* NaTmMo$_{2}$O$_{8}$ (P4/nnc): ML-r²SCAN bulk modulus K 74 GPa
* RhSr/amorphous ZrO$_{2}$: ML-r²SCAN (remark: a learned potential made the glass) unrelaxed W$_{sep}$ 2.57 J m⁻²